{"compound": "SrMo2O6", "space_group": "P1", "method": "ML-r2SCAN", "formation energy [eV atom⁻¹]": -2.44}
{"compound": "Ga2ZnV6", "space_group": "#2", "method": "ML-r2SCAN", "formation energy [eV atom⁻¹]": -0.16}
{"compound": "Tc8Se7S8O", "space_group": "#82", "method": "ML-r²SCAN+D4", "formation energy [eV atom⁻¹]": -0.67}
{"compound": "Ti3Sc2C3O3", "space_group": "#11", "method": "ML-r2SCAN", "formation energy [eV atom⁻¹]": -2.13}
{"compound": "ordered AgGa3.75Al0.25", "space_group": "#123", "method": "ML-r2SCAN", "formation energy [eV atom⁻¹]": 0.12}
{"compound": "Sr2CaMg3Ge2S8", "space_group": "Cc", "method": "ML-PBEsol", "formation energy [eV atom⁻¹]": -1.44}
{"compound": "GdMn3N6", "space_group": "P21/c", "method": "ML-r2SCAN", "formation energy [eV atom⁻¹]": -0.51}
{"compound": "GaBiB2O6", "space_group": "#15", "method": "ML-r2SCAN", "formation energy [eV atom⁻¹]": -2.11}
{"compound": "Ag3In8Sn3", "space_group": "Immm", "method": "ML-r²SCAN+rVV10", "formation energy [eV atom⁻¹]": 0.06}
{"compound": "ReAgZn2", "space_group": "I-4m2", "method": "ML-r2SCAN", "formation energy [eV atom⁻¹]": 0.19}
{"compound": "ZnAu2PtBa8", "space_group": "#10", "method": "ML-r2SCAN", "formation energy [eV atom⁻¹]": -0.46}
{"compound": "stillwellite-type NdSiBO5", "space_group": "#144", "method": "ML-r2SCAN", "formation energy [eV atom⁻¹]": -3.20}
{"compound": "AuZn4Na3F12", "space_group": "#204", "method": "ML-r²SCAN+rVV10", "formation energy [eV atom⁻¹]": -2.50}
{"compound": "VZr2O6F", "space_group": "Imma", "method": "ML-r2SCAN", "formation energy [eV atom⁻¹]": -3.30}
{"compound": "GaIrNi", "space_group": "#1", "method": "ML-r2SCAN", "formation energy [eV atom⁻¹]": -0.29}
{"compound": "La4PuRh8Au2", "space_group": "I4/mmm", "method": "ML-r2SCAN", "formation energy [eV atom⁻¹]": -0.66}